Surrogate-model predictions

At the ML-estimated r²SCAN level, interstitial H ($\mathrm{H_{i}}$) diffusion in ordered zinc-blende In$_{0.5}$Ga$_{0.5}$As (P$\bar{4}$m2) (q=-1) shows a migration barrier of 0.79 eV.